{"formula": "Li6Ca2Cu2PS7", "sg": "C2/c, no. 15", "case": "O_S, at the chemical potential limit most favorable to the defect", "xc": "ML-r2SCAN with HSE06 band edges", "remark": "further charges may be stable", "defect formation energy with E_F halfway between the VBM and CBM [eV]": 0.99}